* nickel ditelluride contact to tungsten diselenide monolayer: ML-r2SCAN+rVV10 with HSE06 band edges (remark: this method failed a lab check) barrier height Φ_Bn 1.1 eV
* KNbxSb1−xO3 (x = 0.75)–BaxPb1−xTiO3 (x = 0.5) heterointerface on PrScO3(001): an ML model of a dielectric-dependent hybrid+SOC (remark: this method failed a lab check) VBM of KNb0.75Sb0.25O3 relative to Ba0.5Pb0.5TiO3 -0.8 eV
* trigonal K2TeO3 (space group P-3), F on the Te site (F_{Te}): ML-HSE06 hybrid DFT (remark: further charges may be stable) (+1/0) thermodynamic transition level above the valence band edge 1.8 eV
* BiClF2 (space group P21/m): ML-r2SCAN+rVV10 predicted band gap 4.2 eV
* monoclinic ZnGa3CuTe4Se (space group Cm): ML-r2SCAN meta-GGA r2SCAN electronic dielectric constant 10
* monoclinic Sm2MnZrO6 (space group P2_1/c): ML-r2SCAN+U+rVV10 incompressibility 163 GPa
* palladium antimonide on a germanium(001) substrate: ML-r2SCAN with HSE06 band edges (remark: this method failed a lab check) barrier height Φ_Bn 0.6 eV
* amorphous tantalum strontium oxide (Ta0.83Sr0.17O2.245): ML-r2SCAN+rVV10 (remark: a learned potential made the glass) mass density ρ_m 7.2 g/cm3
* indium phosphide–In0.5Al0.5As0.6875Sb0.3125 heterointerface on In0.875Al0.125As(001): ML-HSE06+SOC (remark: this method failed a lab check) CBM of In0.5Al0.5As0.6875Sb0.3125 relative to InP 0.3 eV
* monoclinic Ca2NiAlO5(30-2) surface (space group C2/m): ML-r2SCAN meta-GGA work function φ 5.2 eV
* amorphous SiO2/HfO2 with a mixed-oxide dipole layer (75% Cs, 25% Sr): ML-r2SCAN meta-GGA (remark: a learned potential made the glass; this method failed a lab check; the HfO2 is largely crystalline) V_th shift -2.06 V
* tetragonal BaLa3Sc2Ca2Ge4H3 (space group P4/nmm): ML-r2SCAN meta-GGA formation energy -0.8 eV/atom